Estimates, from a fitted model

Columns: ML-estimated mean atomic volume [Å³ per atom]; ML-estimated Debye temperature [K]; ML-estimated bulk modulus [GPa]
Ga3C4Pt9 (P-62c) 13.2 222 213
barium strontium gallium oxide (BaSrGa4O8) 14.6 381 84
Ir4P2O9 (P-3c1) 11.7 335 161
barium gadolinium vanadium oxide (Ba2GdVO6) 15.9 355 104
C4H9Br3N5P3 13.9 210 10.7
gold potassium sodium selenide (AuKNa2Se2) 28 161 20.0
ScSi2O5 12.4 637 109
In2SnC6H16Cl2 12.5 215 10.7
Ca-Pd-Ga compound CaPd2Ga3 17.7 312 100
strontium copper iridium oxide (Sr3Cu5Ir9O26) 11.1 378 225
CeTeClO3 17.8 281 57
H4PtO2F2 (P-1) 9.6 271 29.7
calcium holmium oxide (CaHo2O4) 13.8 408 122
Ca3MgV2SiO11 12.4 529 97
SrCoTeF 20 224 56
Mn2Hg2SeF6 15.6 218 66
LiCeP2H2CO7 11.5 432 60
barium praseodymium hydride (Ba6Pr3H19) 16.0 285 40.9
lanthanum silver boride (LaAgB2) 16.1 349 100
niobium terbium telluride (NbTbTe4) 29 181 40.1
BaBe3Si4N8 10.0 829 196
Lu6Zn3As4H24S2O12 11.0 326 53
Lu2NbNO4 12.8 396 159
Hf-Al-In compound Hf5AlIn2 21 247 111
CaNi2AsH7O9 8.9 498 68
Nb4Te9I4O (C2/c) 31 144 27.3
LaSb3Rh (Pbcm) 25 245 94
Ga2Sb2H16O4Se7N2 14.5 224 18.9
GdBr3O9 15.2 255 39.7